Estimated by a model fitted to DFT

ML-estimated HSE06 predicts that I on O's site next to a vacancy of Hf in monoclinic HfO2 [P21/c] (remark: shallow levels aren't counted) has an ε(+5/+3) − E_v of 0.57 eV.